formula; functional; remark; hole injection barrier [eV]
YS on N-terminated diamond(111); ML-r2SCAN with HSE06 band edges; this method failed a lab check; 4.41
VIr/Si(100); ML-r2SCAN with HSE06 band edges; this method failed a lab check; 0.51